Estimated by a model fitted to DFT

estimated r²SCAN+rVV10 predicts that Fe(111) [Im-3m]/PdCoO2(01-15) [R-3m] has an ideal work of separation of 3.63 J m-2. estimated r²SCAN+rVV10 gives P-3m1 PdTe2(0001) on P63/mmc Sc2O2S(0001) (remark: this method failed a lab check: work of separation) an ideal work of separation of 0.29 J m-2. estimated r²SCAN+rVV10 gives Co2MnGe(100) [Fm-3m]/TaN(100) [Fm-3m] an ideal work of separation of 3.37 J m-2. estimated r²SCAN+rVV10 predicts that CsCuO(110) [Cmcm]/AgAlTe2(101) [I-42d] has an ideal work of separation of 0.38 J m-2. estimated r²SCAN+rVV10 predicts that P6/mmm TiB2(0001) on P6/mmm HfB2(0001) has an ideal work of separation of 8.71 J m-2. estimated r²SCAN+rVV10 predicts that CoGe(100) [C2/m]/Ta3Al2C(100) [P4132] has an ideal work of separation of 3.52 J m-2. estimated r²SCAN+rVV10 predicts that IrO2(101) [P42/mnm]/Pd3S(111) [Cmcm] has an ideal work of separation of 2.13 J m-2. estimated r²SCAN+rVV10 predicts that the paratellurite-type TeO2(101)/K(110) interface (remark: this method failed a lab check: a work of adhesion's change between two substrates) has an ideal work of separation of 1.05 J m-2. estimated r²SCAN+rVV10 gives TiB(101) [Pnma]/ZrTe3(001) [P21/m] an ideal work of separation of 2.49 J m-2. estimated r²SCAN+rVV10 gives I4/mmm TiH2(112) on Fd-3m PrMg2(100) an ideal work of separation of 1.8 J m-2. estimated r²SCAN+rVV10 gives the SiO2(100) (rutile type)/Ti(0001) interface (remark: this method failed a lab check: a work of adhesion's change between two substrates) an ideal work of separation of 2.23 J m-2. estimated r²SCAN+rVV10 predicts that ThIr5(0001) [P6/mmm]/HoTl(100) [Pm-3m] has an ideal work of separation of 4.81 J m-2. estimated r²SCAN+rVV10 predicts that Zr2InN(0001) [P63/mmc]/La(0001) [P63/mmc] has an ideal work of separation of 2.46 J m-2. estimated r²SCAN+rVV10 predicts that PdTe2(0001) [P-3m1]/KTbS2(0001) [R-3m] (remark: this method failed a lab check: work of separation) has an ideal work of separation of 0.33 J m-2. estimated r²SCAN+rVV10 gives NbP(001) [I41md]/NbIr(101) [P4/mmm] an ideal work of separation of 4.3 J m-2. estimated r²SCAN+rVV10 gives K(110) [Im-3m]/Zr2Se(010) [Pnnm] an ideal work of separation of 0.84 J m-2. estimated r²SCAN+rVV10 predicts that Pm-3m Ba3SnO(110) on Pnma SrRuO3(010) has an ideal work of separation of 1.8 J m-2. estimated r²SCAN+rVV10 gives Pt(111) [Fm-3m]/CaSnO3(0001) [R-3] (remark: this method failed a lab check: work of separation) an ideal work of separation of 0.79 J m-2. estimated r²SCAN+rVV10 predicts that V2O5(001) [P21/m]/RbTmS2(0001) [R-3m] has an ideal work of separation of 0.57 J m-2. estimated r²SCAN+rVV10 predicts that ZrMo2(100) [Fd-3m]/RhSi(100) [P213] has an ideal work of separation of 3.9 J m-2. estimated r²SCAN+rVV10 predicts that Mo5Ge3(101) [I4/mcm]/Tc(0001) [P63/mmc] has an ideal work of separation of 4.46 J m-2. estimated r²SCAN+rVV10 gives KLaO2(10-14) [R-3m]/BaCl2(001) [Pnma] an ideal work of separation of 0.64 J m-2. estimated r²SCAN+rVV10 gives Sr(111) on MoN(10−11) (δ-MoN structure) (remark: this method has passed no lab check, and failed one on pairs that react) an ideal work of separation of 2.27 J m-2. estimated r²SCAN+rVV10 predicts that TaIr3(111) [Pm-3m]/LaH2(111) [Fm-3m] has an ideal work of separation of 2.98 J m-2.